1. Pm-3m RuAl(100) on F-43m AlP(110): ML-r2SCAN+rVV10 with HSE06 band edges (remark: this method failed a lab check) Schottky barrier to the conduction band 0.87 eV
2. P4_2/mnm MoO2(101) contact to R3c ZnSnO3(11-20): ML-r2SCAN+rVV10 with HSE06 band edges (remark: this method failed a lab check) Schottky barrier to the conduction band -0.18 eV
3. Pmmn CuTe(001) contact to P-3c1 Mg4Ta2O9(0001): ML-r2SCAN+rVV10 with HSE06 band edges (remark: this method failed a lab check) Schottky barrier to the conduction band 4.34 eV
4. Pm-3m TmTl(110) contact to R-3m RbLaO2(0001): ML-r2SCAN+rVV10 with HSE06 band edges (remark: this method failed a lab check; 4f levels left out) Schottky barrier to the conduction band 4.16 eV
5. I4/mmm MoSi2(110) contact to P6_3/mmc Sc2O2S(0001): ML-r2SCAN+rVV10 with HSE06 band edges (remark: this method failed a lab check) Schottky barrier to the conduction band 0.94 eV
6. Pm-3m YMg(100) on P4/nmm LaCuOS(101): ML-r2SCAN+rVV10 with HSE06 band edges (remark: this method failed a lab check) Schottky barrier to the conduction band 0.71 eV
7. Fd-3m LaRh2(100) contact to P6_3mc ZnO(10-10): ML-r2SCAN+rVV10 with HSE06 band edges (remark: this method failed a lab check) Schottky barrier to the conduction band -0.08 eV
8. Pbcn Mo2C(010) contact to Fm-3m K2SiF6(111): ML-r2SCAN+rVV10 with HSE06 band edges (remark: this method failed a lab check) Schottky barrier to the conduction band 3.21 eV